Ca2Pd7Al12 (P-6) was studied in ML-r2SCAN, where its volume-normalized absorption cross section of a small nanosphere in water (400–700 nm) equals 17.6 μm²/μm³.

Within ML-r2SCAN, K3Al4GaGe4 (Imm2, #44) is found to have a volume-normalized absorption cross section of a small nanosphere in water (400–700 nm) of 6.96 μm²/μm³.